ML estimates for real and hypothetical materials (not simulated directly):

Calculations on a-Si<sub>0.44</sub>Ti<sub>0.38</sub>Sr<sub>0.18</sub>O<sub>0.97</sub>N<sub>0.57</sub> with an ML model of a learned potential yield a density of 3.6 g/cm³. With an ML model of a learned potential, we obtain for a-Si<sub>0.47</sub>Ta<sub>0.43</sub>Al<sub>0.1</sub>O<sub>1.5</sub>N<sub>0.45</sub> a density of 4.8 g/cm³. Calculations on a-Ge<sub>26</sub>As<sub>9</sub>Se<sub>65</sub> (at.%) with an ML model of a learned potential yield a density of 4.0 g/cm³. Calculations on amorphous As63Sc25Al12 oxide with an ML model of a learned potential yield a density of 3.6 g/cm³. Calculations on a-SiO<sub>2</sub>–Ta<sub>2</sub>O<sub>5</sub>–Sc<sub>2</sub>O<sub>3</sub> (74.2 mol% SiO<sub>2</sub>, 18.2 mol% Ta<sub>2</sub>O<sub>5</sub>, 7.5 mol% Sc<sub>2</sub>O<sub>3</sub>) with an ML model of a learned potential yield a density of 3.8 g/cm³. Calculations on a-Ge<sub>22</sub>Si<sub>14</sub>As<sub>34</sub>Se<sub>30</sub> (at.%) with an ML model of a learned potential yield a density of 4.2 g/cm³. Calculations on a-Ga<sub>14</sub>Ge<sub>39</sub>Sb<sub>7</sub>Te<sub>40</sub> (at.%) with an ML model of a learned potential yield a density of 5.3 g/cm³. With an ML model of a learned potential, we obtain for amorphous La54Se38Ta8 oxide a density of 5.4 g/cm³.